Predictions of a model fitted to DFT (not calculations)

ML-r²SCAN gives CdNaSbS3 (space group #15) a G of 14.1 GPa. ML-r2SCAN+rVV10 gives Hg2TeBr6 (space group P-31m) an electron effective mass of 0.61 m_0. ML-RPBE gives BiAl2Y6(123) (space group #71) an adsorption energy of CH3 calculated with the RPBE functional of -0.14 eV. ML-r2SCAN+rVV10 predicts that CuZn(110) in contact with TiSi(210) (FeB structure) (remark: this method failed a lab check) has a work of separation (WoS) of 2.63 J/m². ML-HSE gives the (0001) surface of BaYSi4N7 (space group P63mc) (from the bulk band edges) a VBM depth below vacuum of 4.10 eV. ML-r2SCAN+U+rVV10 predicts that Sn2Mn13I24(001) (space group #2) has a VBM depth below vacuum of 5.66 eV. ML-r2SCAN+rVV10 with HSE06 band edges predicts that a native cadmium interstitial (Cd_{i}) in MgCdSe2 (space group #115) (remark: further charges may be stable) has a charge-state transition level (0/+1) referenced to the VBM of 2.30 eV. ML-r2SCAN+rVV10 with HSE06 band edges predicts that Ni(111) in contact with BaF2(110) (fluorite structure) has an electron Schottky barrier of 3.72 eV. ML-r²SCAN predicts that ZnY6Se2S3 (space group #12) has a bulk modulus K of 81 GPa. ML-HSE06 + SOC predicts that an Al0.6875In0.3125As/Al0.4375In0.5625As heterostructure, (001) orientation, at the in-plane lattice constant of In0.875Al0.125P (remark: this method failed a lab check) has a band offset CBM(In0.5625Al0.4375As) − CBM(In0.3125Al0.6875As) of -0.37 eV. ML-r2SCAN+rVV10 with HSE06 band edges predicts that the orthorhombic Hf3AlN(001)/cubic KBr(100) contact (remark: this method failed a lab check) has an electron Schottky barrier of 0.75 eV. ML-r²SCAN predicts that the ErPt2–β-Ga2O3(010) interface has an energy per unit interface area of -0.16 J/m². ML-HSE predicts that Cd on B's site in Ba3(BO3)P (space group P63/mmc) (remark: further charges may be stable) has a charge-state transition level (0/+1) referenced to the VBM of 0.18 eV. an ML model of a dielectric-dependent hybrid + SOC predicts that a Sr0.5Ba0.5ZrO3/PbTi0.25Zr0.75O3 heterostructure, (001) orientation, at the in-plane lattice constant of Ba0.5Ca0.5TiO3 (remark: this method failed a lab check) has a band offset CBM(PbZr0.75Ti0.25O3) − CBM(Ba0.5Sr0.5ZrO3) of -1.05 eV. ML-r2SCAN with HSE06's shift gives amorphous Ge6Se84Te10 (remark: a learned potential made the glass; this method failed a lab check) an estimated Tauc optical gap of 1.28 eV. ML-r²SCAN gives Rh12Cu2Fe3Ti3 (space group #12) a bulk modulus K of 224 GPa.